Estimates for ideal, clean interfaces

crystal  theory  remark  result
V2C(111) [Pbcn] deposited on PtSb(10-11) [P63/mmc]  ML-predicted r2SCAN+rVV10  -  work of interfacial separation 3.41 J/m²
TaB2(0001) [P6/mmm] deposited on LaScO3(100) [Pnma]  ML-predicted r2SCAN+rVV10  this method failed a lab check: work of separation  work of interfacial separation 2.05 J/m²
Fm-3m Th(111) on P63mc PbI2(0001) [4H polytype]  ML-predicted r2SCAN+rVV10  this method failed a lab check: work of separation  work of interfacial separation 0.78 J/m²
Er(10-11) [P63/mmc] deposited on NbGa3(101) [I4/mmm]  ML-predicted r2SCAN+rVV10  -  work of interfacial separation 3.15 J/m²
R-3c Ti2O3(0001) on Fm-3m Pt(111)  ML-predicted r2SCAN+rVV10  -  work of interfacial separation 3.49 J/m²
ScRh3(100) [Pm-3m] deposited on Hf3Al3C5(0001) [P63/mmc]  ML-predicted r2SCAN+rVV10  -  work of interfacial separation 4.74 J/m²
Li(110) on N-ended Ti3AlN(111) (antiperovskite structure)  ML-predicted r2SCAN+rVV10  this method has passed no lab check, and failed one on pairs that react  work of separation (WoS) 2.08 J/m²
Pm-3m Sc3InN(100) on Fm-3m TaN(100)  ML-predicted r2SCAN+rVV10  -  work of interfacial separation 3.98 J/m²
Al(111) [Fm-3m] deposited on LuPd(111) [Pm-3m]  ML-predicted r2SCAN+rVV10  -  work of interfacial separation 2.57 J/m²
Fm-3m Al(110) on Pm-3m YPt3(100)  ML-predicted r2SCAN+rVV10  -  work of interfacial separation 4.6 J/m²
P4/nmm SrHCl(001) on P4/nmm BiOF(001)  ML-predicted r2SCAN+rVV10  -  work of interfacial separation 0.38 J/m²
Pd5B2(100) [C2/c] deposited on InTe(110) [Fm-3m]  ML-predicted r2SCAN+rVV10  -  work of interfacial separation 2.02 J/m²
Zr5Te6(10-11) [P-3m1] deposited on Na(100) [Im-3m]  ML-predicted r2SCAN+rVV10  -  work of interfacial separation 0.81 J/m²
Cu3Au(111)–GaN(11−20) interface  ML-predicted r2SCAN+rVV10  this method failed its lab check  work of separation (WoS) 1.61 J/m²
Os(0001) [P63/mmc] deposited on Pd7Se4(010) [P21212]  ML-predicted r2SCAN+rVV10  -  work of interfacial separation 3.03 J/m²
CuPd(110)–TaB(101) interface  ML-predicted r2SCAN+rVV10  this method has passed no lab check, and failed one on pairs that react  work of separation (WoS) 3.83 J/m²
K(111) [Im-3m] deposited on TaP(103) [I41md]  ML-predicted r2SCAN+rVV10  -  work of interfacial separation 1.14 J/m²
P-3m1 Co2AlSi2(0001) on Pnma YCuS2(001)  ML-predicted r2SCAN+rVV10  this method failed a lab check: work of separation  work of interfacial separation 0.73 J/m²
Ru(0001) [P63/mmc] deposited on Sr3SiO(100) [Pnma]  ML-predicted r2SCAN+rVV10  this method failed a lab check: work of separation  work of interfacial separation 2.04 J/m²
YIr2(110) [Fd-3m] deposited on MgPd(100) [Pm-3m]  ML-predicted r2SCAN+rVV10  -  work of interfacial separation 3.4 J/m²
Al4C3(0001) [R-3m] deposited on Rb2PtC2(10-10) [P-3m1]  ML-predicted r2SCAN+rVV10  -  work of interfacial separation 0.33 J/m²
Al3Sc(111)–ZrN(110) interface  ML-predicted r2SCAN+rVV10  this method has passed no lab check, and failed one on pairs that react  work of separation (WoS) 2.97 J/m²
ZrTe5(010) [Cmcm] deposited on Rh(100) [Fm-3m]  ML-predicted r2SCAN+rVV10  -  work of interfacial separation 1.91 J/m²
Ni3Si(110) [Pm-3m] deposited on SiGe(110) [F-43m]  ML-predicted r2SCAN+rVV10  this method failed a lab check: work of separation  work of interfacial separation 4.01 J/m²